# ML estimates

When the (01-1) surface of In3Ga4Sn2 in P-1 is calculated with ML-DFT-r2SCAN, the E_ads(H) from r2SCAN is 0.3 eV.
We ran ML-RPBE on tetragonal Fe2Ni2Ir(102) in P4/nmm and found that its DFT-RPBE OH adsorption energy is -0.3 eV.
We ran an ML model of the study of adsorption in HSE06 (starting from r²SCAN's structures) on orthorhombic CaZn2O3(110) in Cmc2_1 and found that its CO adsorption energy (HSE06) is -0.5 eV.
When the (0001) surface of Cu2As5Au5 in P-3 is calculated with ML-DFT-r2SCAN, the E_ads(Cl) from r2SCAN is -0.4 eV.
When trigonal CaMg2Bi2(11-20) in P3m1 is calculated with an ML model of the study of adsorption in HSE06 (starting from r²SCAN+rVV10's structures), the E_ads(S) from HSE06 is -0.9 eV.
We ran an ML model of the study of adsorption in HSE06 (starting from r²SCAN's structures) on cubic ScPtP(110) in F-43m and found that its E_ads(H) from HSE06 is -0.5 eV.
We ran ML-DFT-r2SCAN on the (01-12) surface of CuGeSbTe in P3m1 and found that its E_ads(H) from r2SCAN is -0.1 eV.
We ran ML-DFT-r2SCAN on orthorhombic CoNi5Pt6(114) in Immm and found that its r²SCAN adsorption energy of NH3 is -1.0 eV.
We ran ML-RPBE on orthorhombic Pt4Si(100) in Ccce and found that its ΔE_S (RPBE) is -1.1 eV.
We ran ML-BEEF-vdW, on RPBE's structures on monoclinic LaMg9Al3(110) in C2/m and found that its OH adsorption energy (BEEF-vdW) is -1.7 eV.
We ran ML-RPBE on trigonal V9Co2B2Mo2(01-12) in P3m1 and found that its ΔE_H (RPBE) is -0.9 eV.
We ran ML-RPBE on the (0001) surface of Pd2Rh3Hg2As4 in R-3m and found that its ΔE_N (RPBE) is 2.2 eV.
When tetragonal Ba2SnGe2(100) in P4/mbm is calculated with an ML model of the study of adsorption in HSE06 (starting from r²SCAN's structures), the E_ads(H) from HSE06 is -0.2 eV.
When tetragonal SrAu4Al2(109) in I4/mmm is calculated with ML-RPBE, the ΔE_O (RPBE) is -0.8 eV.
We ran ML-RPBE on orthorhombic In24GeSc22Te(001) in Pmm2 and found that its ΔE_H (RPBE) is -0.1 eV.
When hexagonal W3S4(11-20) in P6_3/m is calculated with ML-RPBE, the ΔE_O (RPBE) is -0.5 eV.
When the (110) surface of ZnPdBi in F-43m is calculated with ML-DFT-r2SCAN, the r²SCAN adsorption energy of H2O is -0.4 eV.
We ran ML-RPBE on trigonal V12Rh57Ir3In(0001) in P31m and found that its ΔE_H (RPBE) is -0.5 eV.
We ran an ML model of the study of adsorption in HSE06+D4 (starting from r²SCAN's structures) on the (010) surface of BaCo2O4 in P21/m and found that its adsorption energy ΔE_H calculated with HSE06+D4 is -1.5 eV.
We ran an ML model of the study of adsorption in HSE06+D4 (starting from r²SCAN's structures) on tetragonal MgPd6Sn(001) in P4/mmm and found that its adsorption energy ΔE_H calculated with HSE06+D4 is -0.7 eV.
We ran ML-RPBE on orthorhombic Ti2CuGe4(001) in Cmcm and found that its DFT-RPBE CO adsorption energy is -1.0 eV.
We ran ML-DFT-r2SCAN on hexagonal Sr3Ni13B2(0001) in P6/mmm and found that its E_ads(O) from r2SCAN is -1.0 eV.
When trigonal Zr2TiC3(10-12) in P-3m1 is calculated with ML-RPBE, the ΔE_O (RPBE) is -0.2 eV.
We ran an ML model of the study of adsorption in HSE06+D4 (starting from r²SCAN's structures) on stannite Cu2CdSnTe4(001) and found that its ΔE_ads(CO) at the HSE06-D4 level is -0.5 eV.